Learned estimates of DFT results for possibly hypothetical materials (not simulated directly).

When ZnHfP2 (space group I-42d) is calculated with ML-r2SCAN meta-GGA, the r2SCAN-calculated ε_inf is 10.1.

When TaV2Ni4O12 (space group P42/mnm, No. 136) is calculated with ML-r²SCAN+U, the compression modulus is 192 GPa.

We ran ML-r²SCAN+rVV10 on RbPSnS4 (space group Pm, No. 6) and found that its estimated band gap is 1.99 eV.

We ran an ML model of a learned potential on a-Se-Ge-Te-S (24 at.% Ge, 12 at.% Te and 5 at.% S, balance Se) and found that its ρ_mass is 4.08 g cm⁻³.

When Ca4Bi6O19 (space group Pcca, No. 54) is calculated with ML-HSE06 with spin-orbit coupling, the estimated band gap is 1.71 eV.

When Sr2YRuO6 (space group Fm-3m, No. 225) is calculated with ML-HSE06 hybrid DFT, the clamped-ion dielectric permittivity ε(∞) is 4.79.

We ran ML-r2SCAN meta-GGA on W-Al-Si-Ti amorphous alloy (20 at.% Al, 13 at.% Si and 5 at.% Ti, balance W) (remark: a learned potential made the glass) and found that its mass density ρm is 13.45 g cm⁻³.

When fluorite CaF2 (111)/cubic BaTe (100) is calculated with ML-r²SCAN+rVV10 with HSE06 band edges, the VBM of CaF2 relative to BaTe is -5.29 eV.

We ran ML-r2SCAN meta-GGA on SrAmScO4 (space group I4mm, No. 107) and found that its electron band mass is 11.0 m_0.

When a-Ge-Te-Se (32 at.% Te and 22 at.% Se, balance Ge) is calculated with ML-r²SCAN with HSE06's shift (remark: a learned potential made the glass; this method failed a lab check), the estimated band gap energy by the Tauc method is 0.53 eV.

When orthorhombic PbO (100)/kesterite Cu2ZnSnS4 (001) is calculated with ML-r²SCAN+rVV10 with HSE06 band edges, the VBM of PbO relative to Cu2ZnSnS4 is -1.17 eV.

We ran ML-DFT (PBEsol) on HfNbSi2 (space group Pmc21, No. 26) and found that its estimated band gap is 0.00 eV.

When CuZn (110) bonded to ζ-Fe2N-type V2C (111) is calculated with ML-r²SCAN+rVV10 (remark: this method failed a lab check), the ideal work of separation is 2.99 J m⁻².

We ran ML-r²SCAN+rVV10 on Co2MnSe6 (space group C2/m) and found that its plasma energy is 2.36 eV.

We ran ML-r²SCAN+rVV10 with HSE06 band edges on monolayer PtS2 on a Sn (101) electrode (remark: this method failed a lab check) and found that its electron injection barrier is 0.78 eV.

We ran ML-r2SCAN meta-GGA on amorphous SiO2/HfO2 with an oxide layer of 75% La and 25% Ti (remark: a learned potential made the glass; this method failed a lab check; the HfO2 is largely crystalline) and found that its change in threshold voltage is -0.496 V.